Machine-learning estimates, not calculations

Task: estimate the ML-estimated DFT (r2SCAN) result for interstitial Ru diffusion in zincblende ZnS in F-43m (charge state +3).
Answer: migration barrier 1.06 eV

Task: estimate the estimated hybrid DFT (HSE06) result for interstitial B diffusion in β-Ga₂O₃ in C2/m (charge state +1).
Answer: migration barrier 1.36 eV

Q: What does ML-predicted hybrid DFT (HSE06) give for Ru migration by the vacancy mechanism in C in Fd-3m (diamond-cubic, on C's site, paired with a vacancy of C, charge +2)?
A: The migration barrier is 7.8 eV.

Task: estimate the ML-predicted DFT (r2SCAN) result for Cd migration by the vacancy mechanism in TiC in Fm-3m (rock-salt, on Ti's site, paired with a vacancy of Ti).
Answer: migration barrier 4.83 eV